* La$_{2}$Co$_{2}$AlC in Immm, No. 71: ML-DFT-r2SCAN intraband plasma frequency 2.31 eV
* BaNa$_{3}$Li$_{3}$BAs$_{2}$ in R3m, No. 160: ML-DFT-r2SCAN intraband plasma frequency 2.33 eV
* VCo5Ni6 in Immm: ML-DFT-r2SCAN intraband plasma frequency 3.95 eV
* Sr8Ag2Ir in P-43m: ML-DFT-r2SCAN intraband plasma frequency 1.91 eV
* SrGa2 in P-3m1: ML-r2SCAN, from the Fermi surface average plasma frequency ω$_{p}$ 2.69 eV
* CaRuBN in P$\bar{3}$m1, No. 164: ML-DFT-r2SCAN intraband plasma frequency 4.16 eV
* Sr$_{2}$Mg$_{10}$Al$_{3}$Zn$_{3}$ in Pc, No. 7: ML-DFT-r2SCAN intraband plasma frequency 3.52 eV
* AgFeO$_{3}$ in R$\bar{3}$, No. 148: ML-r2SCAN+U intraband plasma frequency 1.16 eV
* Cr6RhPt in P4/mmm: ML-DFT-r2SCAN intraband plasma frequency 3.21 eV
* Ag9CuZn2 in P4/mmm: ML-DFT-r2SCAN intraband plasma frequency 8.07 eV
* Ti6V7 in R-3m: ML-DFT-r2SCAN intraband plasma frequency 2.31 eV
* BaSn$_{3}$Pt in Pmn2$_{1}$, No. 31: ML-r2SCAN+rVV10 intraband plasma frequency 3.68 eV
* Rh$_{2}$SiSe$_{5}$ in P6/mmm, No. 191: ML-r2SCAN+rVV10 intraband plasma frequency 1.40 eV
* SrAlIn$_{3}$Au$_{3}$ in P$\bar{1}$, No. 2: ML-DFT-r2SCAN intraband plasma frequency 4.85 eV
* Zn$_{6}$AuSb in P4/mmm, No. 123: ML-DFT-r2SCAN intraband plasma frequency 7.65 eV
* Er3AuC in I4/mcm: ML-DFT-r2SCAN intraband plasma frequency 2.41 eV